Surrogate-model predictions

| crystal | theory | remark | work of separation [J/m²] |
|---|---|---|---|
| P42/mbc SeO2(100) on P3121 AlPO4(0001) | surrogate r2SCAN+rVV10 | - | 1.09 |
| P42/mnm Bi2MgO6(101) on Pmmn CrSBr(001) | surrogate r2SCAN+rVV10 | - | 0.33 |
| P42/mnm ruthenium dioxide (110) on top of Pnma TcP3(100) | surrogate r2SCAN+rVV10 | this method failed a lab check: work of separation | 1.91 |
| tungsten(110) on aluminum nitride (11−20) | surrogate r2SCAN+rVV10 | this method failed its lab check | 2.63 |
| I4/mmm NbPd3(001) on top of P4/nmm BaZrN2(001) | surrogate r2SCAN+rVV10 | this method failed a lab check: work of separation | 1.52 |
| Fd-3m ScNi2(100) on top of Fm-3m potassium hexachlorostannate (110) | surrogate r2SCAN+rVV10 | this method failed a lab check: work of separation | 1.62 |
| P21/m Nb2Se3(10-1) on Fd-3m Bi2Ir2O7(100) | surrogate r2SCAN+rVV10 | - | 0.66 |
| Cmcm TaB(010) on P-3m1 NiTe2(0001) | surrogate r2SCAN+rVV10 | - | 3.01 |
| Pm-3m HoRh(110) on top of Fd-3m zinc thioaluminate (110) | surrogate r2SCAN+rVV10 | this method failed a lab check: work of separation | 1.93 |
| P63/mmc lutetium(10-10) on top of P42/mnm magnesium fluoride (110) | surrogate r2SCAN+rVV10 | this method failed a lab check: work of separation | 1.1 |
| Fm-3m CoSi2(111) on P63/mmc LiO(10-10) | surrogate r2SCAN+rVV10 | this method failed a lab check: work of separation | 0.69 |
| P21212 Pd7Se4(100) on Pm-3m SmRh(110) | surrogate r2SCAN+rVV10 | - | 2.71 |
| Pm-3m LuPd(100) on Fm-3m Li2S(111) | surrogate r2SCAN+rVV10 | this method failed a lab check: work of separation | 0.92 |
| P6/mmm YCu5(10-10) on Fm-3m Pt(111) | surrogate r2SCAN+rVV10 | - | 4.52 |
| C2/m Pt3Si(10-1) on top of Fd-3m magnesium aluminate (110) | surrogate r2SCAN+rVV10 | this method failed a lab check: work of separation | 1.59 |
| P63/mmc carbon(0001) on top of P3121 germanium dioxide (10-10) | surrogate r2SCAN+rVV10 | this method failed a lab check: work of separation | 0.3 |
| Pm-3n Mo3Ga(111) on top of R-3m thallium(I) oxide (0001) | surrogate r2SCAN+rVV10 | this method failed a lab check: work of separation | 1.56 |
| P-3m1 hafnium ditelluride (0001) on top of R-3m KHoS2(0001) | surrogate r2SCAN+rVV10 | this method failed a lab check: work of separation | 0.28 |
| P63/mmc Ta2AlC(0001) on top of Fd-3m ScNi2(110) | surrogate r2SCAN+rVV10 | - | 4.87 |
| I4/mmm TiGa3(112) on R-3m SrCeN2(10-14) | surrogate r2SCAN+rVV10 | this method failed a lab check: work of separation | 1.86 |
| rhodium(001) on molybdenum monocarbide (10−10) | surrogate r2SCAN+rVV10 | this method has passed no lab check, and failed one on pairs that react | 5.35 |
| Cmcm Zr3AlN(021) on top of F-43m zinc selenide (110) | surrogate r2SCAN+rVV10 | this method failed a lab check: work of separation | 1.88 |
| Pm-3m TbZn(110) on top of Pnma hafnium monosilicide (210) | surrogate r2SCAN+rVV10 | - | 2.44 |
| I-42d cadmium germanium arsenide (110) on top of P-3m1 BaMg2Bi2(0001) | surrogate r2SCAN+rVV10 | - | 0.75 |